Output of a DFT surrogate for known or invented materials:

ML-r2SCAN+rVV10 with HSE06 band edges run on PbBrF(001) on Cu2ZnSnS4(001), coincidence cell 2 finished: valence band lineup (PbBrF measured from Cu2ZnSnS4) = -2.30 eV
ML-r2SCAN with HSE06 band edges run on cubic strontium oxide in #225, Li_Sr (remark: further charges may be stable) finished: (0/-1) level relative to the valence band maximum = 0.89 eV
ML-DFT-r2SCAN run on trigonal Bi3Te2Se in #164 finished: rigidity modulus = 15.3 GPa
ML-r2SCAN+U run on Dy5(SO3)2(SO4)(OH)4·2H2O in P21/m finished: me* = 6.4 m_e
ML-DFT-r2SCAN run on ReHg4OsO10 in P-1 (remark: without LO-TO splitting) finished: ω_max(Γ) = 876 cm⁻¹
ML-r2SCAN+rVV10 run on Sb in P63/mmc, dilute Sc solute finished: enthalpy of solution from the pure element = -0.76 eV
ML-r2SCAN+rVV10 run on orthorhombic Ca5Sb8Pb5 in #63, (170) slab finished: workfunction = 3.99 eV
ML-DFT-HSE06 run on CuZnCoCl6 in P-31c, (10-10) surface, from the bulk band edges finished: IP = 7.61 eV
ML-r2SCAN+rVV10 run on trigonal chromium sesquisulfide in #163, (10-10) slab finished: IP = 5.80 eV
ML-r2SCAN with HSE06 band edges run on triclinic Ca3GeTe3Pt3O20 in #1, Ca_Pt (remark: further charges may be stable) finished: (0/-1) level relative to the valence band maximum = 0.86 eV
ML-DFT-r2SCAN run on rhombohedral CoOs3Si4 in #146, (10-14) slab finished: workfunction = 4.95 eV
ML-DFT-HSE06 run on monoclinic Mn3NiO4F5 in #14 finished: electronic contribution to the dielectric constant = 4.21
ML-DFT-r2SCAN run on OZn2 in Pnnm finished: ρ(300 K) = 27.9 μΩ-cm
ML-HSE06 with spin–orbit coupling run on junction between Cd0.5Zn0.5Se and Al0.9375In0.0625As, coherently strained to (110)-oriented GaAs (remark: this method failed a lab check) finished: conduction band lineup (In0.0625Al0.9375As measured from Zn0.5Cd0.5Se) = 0.54 eV
ML-HSE06 with spin-orbit coupling where it matters, averaged at 300 K, over all directions run on triclinic CsFeTe2 in #2 finished: direction-averaged hole mass from HSE06 = 1.06 m_e
ML-DFT-HSE06 run on CdSc2O4 in P-3 finished: predicted energy gap = 4.50 eV